These calculated values have been blurred a little, so none is exact

Q: What does approximate HSE06 hybrid DFT give for a titanium–yttrium defect pair (Ti_Hf–Y_Hf) in hafnium zirconate [Pc] (an ordered alloy)?
A: The transition level above valence band (-2/-3) is 4.85 eV.

Task: estimate the approximate r2SCAN meta-GGA result for migration of the chlorine interstitial in corundum aluminium oxide (1- charge state) (remark: In r2SCAN a form with the displaced host atom further from the guest, or the host further rearranged, lies up to 0.2 eV below the lowest compact form; The r2SCAN search in 270 sites also met a path whose top is at only about 0.8 eV).
Answer: migration barrier (in all three dimensions) 1.12 eV

Q: What does approximate HSE06 hybrid DFT give for a boron–boron defect pair (B_C–B_Si) in 4H-carborundum [P63mc] (remark: at or just beyond a band edge in HSE06)?
A: The transition level above valence band (+1/0) is -0.22 eV.

Q: What does approximate HSE06 hybrid DFT give for a germanium–magnesium defect pair (Ge_Si–Mg_Si) in α-quartz silicon dioxide?
A: The binding energy (positive if they attract) (Fermi level at mid-gap) is 0.31 eV.

Q: What does approximate HSE06 hybrid DFT give for a scandium–hydrogen defect pair (Sc_Hf–H_i) in polar orthorhombic hafnium dioxide [Pca21]?
A: The binding energy (positive if they attract) (between neutral defects) is 5.37 eV.

Task: estimate the approximate HSE06 hybrid DFT result for Ca on Al's site next to Zr on Al's site in wurtzite AlN [P63mc].
Answer: binding energy (positive if they attract) (Ca_Al(0) + Zr_Al(+1) → Ca_Al–Zr_Al(+1)) 0.39 eV

Task: estimate the approximate HSE06 hybrid DFT result for a carbon–iron defect pair (C_Ga–Fe_Ga) in wurtzite gallium(III) nitride [P63mc].
Answer: binding energy (positive if they attract) (C_Ga(+1) + Fe_Ga(-1) → C_Ga–Fe_Ga(0)) 0.23 eV

Task: estimate the approximate HSE06 hybrid DFT result for a boron–gallium defect pair (B_Si–Ga_Si) in c-elemental silicon.
Answer: binding energy (positive if they attract) (between neutral defects) -0.09 eV

Task: estimate the approximate HSE06 hybrid DFT result for a sulfur–lithium defect pair (S_O–Li_i) in wurtzite zinc(II) oxide [P63mc].
Answer: binding energy (positive if they attract) (Fermi level at mid-gap) 0.46 eV